Estimates, from a fitted model

# ML-estimated formation enthalpy [eV/at.]; ML-estimated Vickers hardness [GPa]; ML-estimated Debye θ [K]
Eu(AlH4)2 [P-3m1] = -0.26 4.00 399
Ag5 Ce1 Pd21 = -0.14 1.82 261
Pd1 Sn4 Y1 = -0.58 3.01 228
Mg2 Zr1 = -0.08 2.95 351
KClO2F2 [Pca21] = -1.08 0.53 206
Ge1 Sc3 [Pm3̄m] = -0.66 3.87 371
Au3 Fe6 Hg1 = 0.08 3.23 246
Fe10 Gd1 Ti2 = -0.15 7.3 399